Surrogate-model predictions

According to estimated r2SCAN+rVV10, I-4 Ni3P(100) on Fm-3m PbTe(110) (remark: this method failed a lab check: work of separation) has an ideal work of separation of 1.49 J m-2. According to estimated r2SCAN+rVV10, hexagonal Pm(0001) on hexagonal MoTe₂(0001) (remark: this method failed a lab check: work of separation) has an ideal work of separation of 1.86 J m-2.